Learned estimates of DFT results (not calculations):

According to ML-r²SCAN and r²SCAN+rVV10, SrThBr6 in Pmma has an α$_e$ of 29.5 Å³ per formula unit.

At the ML-HSE06 level, TlCe(SO4)2 in P1 shows an α$_e$ of 17.1 Å³ per formula unit.

According to ML-r²SCAN+rVV10 and PBEsol+U, Ba$_2$MnTeSe$_2$ in Pnma has an α$_e$ of 29.8 Å³ per formula unit.

According to ML-r2SCAN, BaAlCH in P3m1 has an α$_e$ of 11.7 Å³ per formula unit.

At the ML-r2SCAN level, Sc2S3 in Cm shows an α$_e$ of 17.4 Å³ per formula unit.

According to ML-HSE06, MgSiSb$_2$ in I$\bar{4}$2d has an α$_e$ of 21.3 Å³ per formula unit.

At the ML-HSE06 level, Ba$_5$V$_2$Cr$_2$O$_{13}$ in R3 shows an α$_e$ of 41.4 Å³ per formula unit.

According to ML-HSE06, SrLaTlSeS$_2$ in Cmcm has an α$_e$ of 25.5 Å³ per formula unit.

According to ML-HSE06, Sm$_2$O$_2$(O$_2$) in C2/m has an α$_e$ of 6.37 Å³ per formula unit.

At the ML-HSE06 level, Li$_3$HfBr$_7$ in Cm shows an α$_e$ of 30.5 Å³ per formula unit.

According to ML-HSE06, Al$_2$VO(NiO$_3$)$_2$ in R32 has an α$_e$ of 15.9 Å³ per formula unit.

At the ML-HSE06 level, AlF6 in C2/c shows an α$_e$ of 5.73 Å³ per formula unit.

At the ML-r²SCAN+rVV10 and HSE06 level, Ca$_5$Fe$_4$Se$_{11}$ in Pmn2$_1$ shows an α$_e$ of 75 Å³ per formula unit.

According to ML-r²SCAN and PBEsol+U, MnSc2S4 in Pmmn has an α$_e$ of 24.5 Å³ per formula unit.

At the ML-r²SCAN+U and HSE06 level, Sm$_2$MgTiO$_6$ in P2$_1$/c shows an α$_e$ of 14.8 Å³ per formula unit.

According to ML-HSE06, Ba$_5$Yb$_4$S$_{11}$ in Pmn2$_1$ has an α$_e$ of 77 Å³ per formula unit.

According to ML-r2SCAN, K2LiAlH6 in R-3m has an α$_e$ of 12.6 Å³ per formula unit.

According to ML-HSE06, CoSi$_3$P$_3$ in P2$_1$ has an α$_e$ of 21.4 Å³ per formula unit.

At the ML-HSE06 level, CaZrTi$_4$P$_6$O$_{27}$ in R$\bar{3}$ shows an α$_e$ of 50.9 Å³ per formula unit.

At the ML-r²SCAN+U and HSE06 level, Ba4Au2O7 in P21/c shows an α$_e$ of 29.2 Å³ per formula unit.

At the ML-HSE06 level, K2LiVO4 in P21/m shows an α$_e$ of 10.2 Å³ per formula unit.

At the ML-HSE06 level, NaNd$_2$HO$_3$ in Immm shows an α$_e$ of 11.3 Å³ per formula unit.

At the ML-r²SCAN and r²SCAN+rVV10 level, Mg$_2$Be$_2$SeS$_3$ in Pmn2$_1$ shows an α$_e$ of 18.7 Å³ per formula unit.

At the ML-r2SCAN level, scandium niobate in Cmc2$_1$ shows an α$_e$ of 9.7 Å³ per formula unit.